Surrogate-model predictions

With surrogate r2SCAN+rVV10, we obtain for an orthorhombic RbO (011)/trigonal La$_2$O$_3$ (0001) junction a work of separation of 0.3 J/m².
With surrogate r2SCAN+rVV10, we obtain for a cubic TiRu (110)/orthorhombic Cu$_3$Sn (021) junction a work of separation of 3.2 J/m².
Calculations on an orthorhombic AuSn$_4$ (010)/cubic BaNbO$_3$ (100) junction with surrogate r2SCAN+rVV10 yield a work of separation of 1.1 J/m².
Calculations on Pm-3m YbIn(110) on F-43m GaN(110) with surrogate r2SCAN+rVV10 (remark: this method failed a lab check: work of separation) yield a work of separation of 1.8 J/m².
With surrogate r2SCAN+rVV10, we obtain for Fm-3m Co2FeAl(110) on I4/mmm In(101) a work of separation of 2.2 J/m².
Calculations on a cubic PdCu$_3$ (110)/413 MAX phase AlTi$_4$N$_3$ (0001) junction with surrogate r2SCAN+rVV10 yield a work of separation of 4.5 J/m².
With surrogate r2SCAN+rVV10, we obtain for an orthorhombic ZrPtGe (001)/tetragonal SmSF (001) junction (remark: this method failed a lab check: work of separation) a work of separation of 1.4 J/m².
With surrogate r2SCAN+rVV10, we obtain for a tetragonal BaS$_3$ (100)/cubic MgSe (100) junction a work of separation of 0.4 J/m².